These calculated values have been blurred a little, so none is exact

Compound & Case & Theory & Remark & Result \\
\hline
beta-Ga$_{2}$O$_{3}$ & $\mathrm{H_{i}}$ defect & approximate HSE06 hybrid DFT & at or just beyond a band edge in HSE06 & (1+/1-) CTL below the CBM -0.38 eV \\
bixbyite In$_{2}$O$_{3}$ & ($\mathrm{H_{i}}$–$\mathrm{Mo_{In}}$) defect complex & approximate HSE06 hybrid DFT & - & (4+/3+) CTL below the CBM 1.48 eV \\
monoclinic HfO$_{2}$ & ($\mathrm{Sn_{Hf}}$–$\mathrm{La_{Hf}}$) defect complex & approximate HSE06 hybrid DFT & - & (0/1-) CTL below the CBM 4.3 eV \\